{"formula": "(3-2-12)-oriented FrBrF6 surface", "sg": "R-3", "xc": "ML-r2SCAN", "surface energy [J/m2]": 0.11}